Fm-3m CaSe(100) covered by C2/m In2Ge2O7(110) by ML-r²SCAN+rVV10 with HSE06 band edges => valence band step from CaSe to In2Ge2O7 -2.77 eV
F-43m GaP(110) covered by I-42d CdSnP2(110) by ML-r²SCAN+rVV10 with HSE06 band edges => valence band step from GaP to CdSnP2 0.05 eV
R3m InSe(0001) covered by P42/mnm GeO2(100), coincidence cell 2 by ML-r²SCAN+rVV10 with HSE06 band edges => valence band step from InSe to GeO2 -3.54 eV
Fm-3m Na2Se(111) covered by Ibam Na3AgO2(001), coincidence cell 2 by ML-r²SCAN+rVV10 with HSE06 band edges => valence band step from Na2Se to Na3AgO2 0.76 eV
R-3m KErTe2(0001) on I4/mmm KrF2(112), fit 2 by ML-r²SCAN+rVV10 with HSE06 band edges (remark: 4f levels left out) => valence band step from KrF2 to KErTe2 3.69 eV
P-3m1 ZrSe2(0001) on Amm2 BaTiO3(100) by ML-r²SCAN+rVV10 with HSE06 band edges => valence band step from BaTiO3 to ZrSe2 0.99 eV
C2/m As2Te3(001) covered by Pca21 CoAsS(010), coincidence cell 2 by ML-r²SCAN+rVV10 with HSE06 band edges => valence band step from As2Te3 to CoAsS -0.75 eV
P21/m Zn3Mo2O9(001) covered by R-3c Ga2O3(01-12) by ML-r²SCAN+rVV10 with HSE06 band edges => valence band step from Zn3Mo2O9 to Ga2O3 -0.48 eV
P63/mmc MoSe2(0001) covered by Pm-3m KMgF3(100) by ML-r²SCAN+rVV10 with HSE06 band edges => valence band step from MoSe2 to KMgF3 -3.81 eV
F-43m CdS(110) covered by Fd-3m C(110) by ML-r²SCAN+rVV10 with HSE06 band edges => valence band step from CdS to C 0.52 eV
R-3c TeO3(10-11) covered by Pnma YF3(111) by ML-r²SCAN+rVV10 with HSE06 band edges => valence band step from TeO3 to YF3 -1.48 eV
R3m MoS2(0001) covered by Fm-3m AgCl(100) by ML-r²SCAN+rVV10 with HSE06 band edges => valence band step from MoS2 to AgCl -0.14 eV
Pnma GeS(100) covered by I-42m Cu2CdSiTe4(001), coincidence cell 2 by ML-r²SCAN+rVV10 with HSE06 band edges => valence band step from GeS to Cu2CdSiTe4 0.55 eV
I-42d CuInS2(110) covered by P21/m HfS3(001) by ML-r²SCAN+rVV10 with HSE06 band edges => valence band step from CuInS2 to HfS3 -1.07 eV
Fd-3m Ge(110) covered by R-3m LiCoO2(10-14), coincidence cell 3 by ML-r²SCAN+rVV10 with HSE06 band edges => valence band step from Ge to LiCoO2 -2.17 eV
Pbca HfO2(010) on I4/mcm BaTe2(112) by ML-r²SCAN+rVV10 with HSE06 band edges => valence band step from BaTe2 to HfO2 -3.89 eV